PuIr2 in Fd-3m | ML-r2SCAN meta-GGA | reflectivity (450 nm) 60 %
P2SiSe3 in No. 166 | ML-r2SCAN+rVV10 | reflectivity (450 nm) 44 %
RhCrBi in No. 63 | ML-r2SCAN meta-GGA | reflectivity (450 nm) 52 %
PrPd3Au2 in No. 65 | ML-r2SCAN meta-GGA | reflectivity (450 nm) 52 %
YPdPt in No. 186 | ML-r2SCAN meta-GGA | reflectivity (450 nm) 53 %
Y6SiSb2Se3 in No. 12 | ML-r2SCAN+rVV10 | reflectivity (450 nm) 32 %
Nb6RhPd in No. 139 | ML-r2SCAN meta-GGA | reflectivity (450 nm) 59 %
NiRhP in No. 189 | ML-r2SCAN meta-GGA | reflectivity (450 nm) 48 %